Predictions of a model fitted to DFT for known or invented materials (not first-principles results):

Crystal, Space group, Theory, Interband imaginary permittivity ε″ at 5 eV
NpRh2Sn2 intermetallic, "I4/mmm, No. 139", ML-r2SCAN, 8.46
Cr5Sb10Pd12Au18, "P4/mmm, No. 123", ML-r2SCAN+rVV10, 6.57